Estimated by a model fitted to DFT

estimated r2SCAN+rVV10 run on Ir(001) on SiC(10−10) (4H structure) (remark: this method failed its lab check) finished: separation work = 4 J m-2
estimated r2SCAN+rVV10 run on NdPt2(110) deposited on PtIn2(110) finished: ideal work of separation (W_sep) = 2.4 J m-2
estimated r2SCAN+rVV10 run on Fd-3m LaNi2(110) on P63/mmc Ti2AlN(0001) finished: ideal work of separation (W_sep) = 3.8 J m-2
estimated r2SCAN+rVV10 run on rutile-type IrO2(101)/Al(001) interface (remark: this method has passed no lab check, and failed one on pairs that react) finished: separation work = 4.8 J m-2
estimated r2SCAN+rVV10 run on hexagonal Co(0001) deposited on MgGeP2(110) (remark: this method failed a lab check: work of separation) finished: ideal work of separation (W_sep) = 2.5 J m-2
estimated r2SCAN+rVV10 run on NiGe(001) deposited on TbMg(110) finished: ideal work of separation (W_sep) = 2.5 J m-2
estimated r2SCAN+rVV10 run on Mo2N(101) deposited on NiS(10-11) finished: ideal work of separation (W_sep) = 3.9 J m-2
estimated r2SCAN+rVV10 run on Na(110) on Ta-ended TaN(10−11) (tungsten carbide structure) (remark: this method has passed no lab check, and failed one on pairs that react) finished: separation work = 1.3 J m-2
estimated r2SCAN+rVV10 run on LuMg(111) deposited on Cu3Sn(100) finished: ideal work of separation (W_sep) = 2.5 J m-2
estimated r2SCAN+rVV10 run on P21/m NbSe3(001) on Pm-3m K3OI(100) (remark: this method failed a lab check: work of separation) finished: ideal work of separation (W_sep) = 0.8 J m-2
estimated r2SCAN+rVV10 run on Cu(111) deposited on Ag2F(01-11) finished: ideal work of separation (W_sep) = 2 J m-2
estimated r2SCAN+rVV10 run on MgSb2O6(001) deposited on AgLaOS(001) finished: ideal work of separation (W_sep) = 1 J m-2
estimated r2SCAN+rVV10 run on CoSi(111) deposited on NdMg2(111) finished: ideal work of separation (W_sep) = 3.6 J m-2
estimated r2SCAN+rVV10 run on P63/mmc Ti2GaC(0001) on Fd-3m LaPt2(111) finished: ideal work of separation (W_sep) = 3.4 J m-2
estimated r2SCAN+rVV10 run on Ni3P(100) deposited on Mo2GaC(10-10) finished: ideal work of separation (W_sep) = 2.5 J m-2
estimated r2SCAN+rVV10 run on NbAs(001) deposited on CrGeTe3(0001) (remark: this method failed a lab check: work of separation) finished: ideal work of separation (W_sep) = 2 J m-2